Properties predicted by machine learning:

According to ML-r²SCAN+rVV10, Cd(NH2)I (Pmma) has an electron band mass of 0.29 mₑ.
At the ML-DFT (r2SCAN) level, the (001) surface plane of ReTcB₄ (Pmmn, #59) shows a surface energy σ of 3.23 J m-2.
At the ML model of a dielectric-dependent hybrid + spin-orbit coupling level, the junction between β-Al₀.₅In₀.₂₅Ga₁.₂₅O₃ and β-Al₁.₅In₀.₂₅Ga₀.₂₅O₃ (substrate: β-Al₀.₇₅Ga₁.₂₅O₃(001)) (remark: this method failed a lab check) shows a VBO (β-Al₀.₅In₀.₂₅Ga₁.₂₅O₃ relative to β-Al₁.₅In₀.₂₅Ga₀.₂₅O₃) of 0.37 eV.
According to ML-DFT (r2SCAN), a-Mg₀.₃₆La₀.₂₄Sr₀.₂₃Hf₀.₁₇O₁.₂₉ (remark: a learned potential made the glass) has a static relative permittivity of 16.9.
At the ML-r²SCAN with HSE06 band edges level, a Sc_O center in scandium tungstate (Ia3̄d, #230) (remark: further charges may be stable) shows a charge-state transition level (0/+1) referenced to the VBM of 4.36 eV.
At the ML-DFT (r2SCAN) level, ErZrGa (P6₃mc, #186) shows a Drude plasma frequency of 2.34 eV.
At the ML-r²SCAN with HSE06 band edges level, a Br_S center in silver thioarsenate (Pmn2₁, #31) (remark: further charges may be stable) shows a charge-state transition level (-1/0) referenced to the VBM of 0.90 eV.
According to ML-r²SCAN+rVV10, amorphous Zn10Se57S33 (remark: a learned potential made the glass) has a modulus of elasticity of 13.7 GPa.